Crystal; Theory; Remark; E [GPa]
amorphous Hf0.78Lu0.22O1.89; ML-r²SCAN+rVV10; a learned potential made the glass; 143
amorphous Si19Ta24W57; ML-DFT (r2SCAN); "a learned potential made the glass; the modulus is about 15% above a fully relaxed glass's"; 221